Formula	Symmetry	Functional	Modulus of rigidity (G) [GPa]
K3SmB2O6	Pnma	ML-r²SCAN	23.8
In2CaCs4As4	Pccm	ML-r²SCAN	7.9
AuSm3O6	P-1	ML-r²SCAN	59
Au3FeAs	I4/mmm	ML-r2SCAN+rVV10	23.8
HYZrON2	P-1	ML-r2SCAN+rVV10	57
AgRuLa3	Cmcm	ML-r2SCAN+rVV10	14.2
Y5GaSe4	I4/m	ML-r²SCAN	47.1
Sr2InCrS5	Cmc21	ML-r²SCAN	28.2